orthorhombic La3InO6 (space group Cmc2_1, No. 36), tin-on-indium substitution; ML-HSE06 hybrid DFT (remark: further charges may be stable); (0/+) CTL above the VBM 3.5 eV
CuGaSiSe4 (space group I-4), Br on Se's site; ML-r²SCAN with HSE06 band edges (remark: further charges may be stable); (0/+) CTL above the VBM 1.8 eV
melt-quenched amorphous Y-Ta-Hf-Sr-O (cation ratio Y:Ta:Hf:Sr = 49:29:17:5); ML-r²SCAN+rVV10 (remark: a learned potential made the glass); formation energy E_f -3.6 eV atom⁻¹
monoclinic BaLaO2(O2) (space group Cm, No. 8); ML-r2SCAN meta-GGA; electron effective mass m* 4 m_0
monoclinic Zn3S2O9 (space group P2_1/m, No. 11); ML-HSE06 hybrid DFT (remark: without LO-TO splitting); highest optical phonon frequency at Γ 1206 cm-1
triclinic C36H26S4 (space group P-1, No. 2); ML-r²SCAN+rVV10 (remark: without LO-TO splitting); highest optical phonon frequency at Γ 3158 cm-1
ZrGd(BO3)2 (space group P4mm), (210) surface; ML-r2SCAN meta-GGA; r2SCAN-calculated nitrogen adsorption energy ΔE_N -0.6 eV
GaAsP (P content 18.75%)–InAlP (In content 50%) heterointerface grown on In0.5Al0.5As0.375P0.625(001); ML-HSE06 + SOC (remark: this method failed a lab check); VBO (GaAs0.8125P0.1875 relative to In0.5Al0.5P) 0.7 eV
triclinic LiHfTl2Ag9S8 (space group P1, No. 1); ML-HSE06 hybrid DFT; estimated band gap 1.9 eV
monoclinic RuPS (space group P2_1/c, No. 14), chlorine-on-sulfur substitution; ML-r²SCAN with HSE06 band edges (remark: further charges may be stable); (0/+) CTL above the VBM 0.7 eV
monoclinic Rb2H2Te (space group C2/c, No. 15); ML-r²SCAN+rVV10; shear elastic modulus 8 GPa
melt-quenched amorphous ITZO (Sn:Zn:In = 42:40:18); ML-r²SCAN+rVV10 (remark: a learned potential made the glass); mass per unit volume 6.4 g/cm^3
monoclinic Hf4TiGeO12 (space group P2_1/c, No. 14); ML-r²SCAN+U and HSE06; ε(0) 25
orthorhombic Ta3CuNi2B3Mo4(211) surface (space group Fmmm, No. 69); ML-r2SCAN meta-GGA; surface energy γ 3.0 J/m^2
monoclinic Ag(TeO2)(AsF6) (space group P2_1/c, No. 14); ML-DD-r²SCANH with spin-orbit coupling; estimated band gap 6.4 eV
melt-quenched amorphous C:H (33 at.% H, mass density 2.171 g cm⁻³); ML-r²SCAN+rVV10 (remark: a learned potential made the glass); tensile modulus 235 GPa
Pt3W on amorphous ZrO2; ML-r2SCAN meta-GGA (remark: a learned potential made the glass; this method failed a lab check); effective work function of the metal on the dielectric 4.7 eV
rhombohedral BiNi2SbO6 (space group R3, No. 146); ML-r²SCAN+U; shear elastic modulus 65 GPa
monoclinic Zn35SnTe36 (space group Cm, No. 8); ML-HSE06 hybrid DFT; estimated band gap 1.4 eV
trigonal Ti2Nb3Cr4(11-20) surface (space group P-3m1, No. 164); ML-r²SCAN+rVV10; surface energy γ 2.5 J/m^2
orthorhombic ordered In0.2Al0.8As(110) surface (space group Imm2, No. 44), from the bulk band edges; ML-r²SCAN+rVV10; ionization energy 5.5 eV
In0.875Al0.125Sb/InSb on InAs0.3125Sb0.6875(110); ML-HSE06 + SOC (remark: this method failed a lab check); VBO (In0.875Al0.125Sb relative to InSb) -0.1 eV
largely disordered TiBa/a-ZrO2 gate stack, with 2 interfacial O atoms per nm²; ML-r2SCAN meta-GGA (remark: a learned potential made the glass; this method failed a lab check); effective work function of the metal on the dielectric 3.4 eV
molybdenum, dilute Ir impurity; ML-r2SCAN meta-GGA; enthalpy of dissolution of the solute from its elemental form 0.3 eV
ZrSi2(010) [Cmcm] deposited on ScN(100) [Fm-3m]; ML-r²SCAN+rVV10 with HSE06 band edges (remark: this method failed a lab check); n-type barrier height 0.0 eV
Cu3Ga (space group P63/mmc); ML-r2SCAN meta-GGA; electron-phonon resistivity at 300 K 5 μΩ-cm
melt-quenched amorphous Zn/Si-doped SnO2 (11 cation % Zn and 2 cation % Si); ML-r²SCAN+rVV10 (remark: a learned potential made the glass); tensile modulus 124 GPa
tetragonal TiBaF6 (space group P4/ncc, No. 130); ML-r2SCAN meta-GGA; ε_∞ 2.5
Rh(001) on BaO(110) (rock salt structure); ML-r²SCAN+rVV10 (remark: this method failed a lab check); interfacial cleavage energy 1.6 J/m^2
CoSn3Sb3 (space group P1); ML-r²SCAN+rVV10; estimated band gap 0.0 eV
rhombohedral CdInAsS (space group R3m, No. 160); ML-G0W0 with spin-orbit coupling; estimated band gap 0.9 eV
orthorhombic Hf2Zr6Cu3Si16Ni4 (space group Cmcm, No. 63); ML-r2SCAN meta-GGA; heat of formation -0.7 eV atom⁻¹